Learned estimates of DFT results for real and hypothetical materials (not simulated directly):

[ML-r²SCAN] Th₉Sc₃Cd₄Ru₁₂Rh₄ (R3̄m, rhombohedral): intrinsic resistivity at 300 K = 41.5 μΩ·cm
[ML-RPBE] MnCuZnP₂ (Cm, monoclinic), (010) surface plane: energy of hydrogen adsorption with the revised Perdew–Burke–Ernzerhof (RPBE) functional = -0.11 eV